Neural-network predictions for possibly hypothetical materials:

- KErS2 (I-42d, no. 122): ML-PBE0 static dielectric constant κ 7.8
- Mg3SiGe2As6 (I-42d, no. 122): ML-HSEsol static dielectric constant κ 11.0
- InVF4 (C2/c, no. 15): ML-r2SCAN+U and HSE06 static dielectric constant κ 20.9
- potassium bromide (KBr) (Fm-3m, no. 225): ML-r²SCAN static dielectric constant κ 4.72
- Y2InGaO6 (P21/c): ML-r²SCAN static dielectric constant κ 19.9
- Tl3SnNbO5 (Cm): ML-HSE06 static dielectric constant κ 43.8
- KY2AgS4 (P2_1, no. 4): ML-r²SCAN static dielectric constant κ 14.0
- LiAgTiO3 (C2/m, no. 12): ML-HSE06 static dielectric constant κ 25.4
- K3Ta2VN6 (Fd-3m, no. 227): ML-r2SCANh static dielectric constant κ 48.3
- Sc5Cu3Sn2Se10 (C2/m, no. 12): ML-HSEsol static dielectric constant κ 38.6
- Mn2ZnGeTe4 (I-42m): ML-HSE06+D3 static dielectric constant κ 11.9
- Pb2ZnGeO4 (I-4): ML-r²SCAN static dielectric constant κ 20.3
- Ni5ZrO4(BO3)2 (Pmc2_1, no. 26): ML-r²SCAN static dielectric constant κ 11.7
- KRbGeS3 (P63/mmc): ML-r2SCAN and r2SCAN+rVV10 static dielectric constant κ 7.0
- MgMnTeSe (R3m, no. 160): ML-r2SCAN+rVV10 and HSE06 static dielectric constant κ 7.4
- SrTa4CdO12 (Pc, no. 7): ML-r²SCAN static dielectric constant κ 82
- CdSn3GeTe3Se2 (P3m1, no. 156): ML-r²SCAN static dielectric constant κ 81
- CaMg2ZnPb2O8 (Imma, no. 74): ML-r2SCAN+U and PBEsol+U static dielectric constant κ 13.7
- YCdHgAuSe4 (P-4m2, no. 115): ML-HSEsol static dielectric constant κ 16.9
- bismuth telluride (Bi2Te3) (R-3m, no. 166): ML-r2SCAN and r2SCAN+rVV10 static dielectric constant κ 74
- Sr3Te2O (P-3m1, no. 164): ML-r2SCAN and r2SCAN+rVV10 static dielectric constant κ 12.4
- Ta2NbAg9Se4S8 (Cc, no. 9): ML-r2SCAN and r2SCAN+rVV10 static dielectric constant κ 5.91
- Sr2ScPaO6 (P2_1/c, no. 14): ML-PBE0 static dielectric constant κ 20.5
- AlC4N2H4Br3 (C2/c, no. 15): ML-r2SCAN and r2SCAN+rVV10 static dielectric constant κ 4.42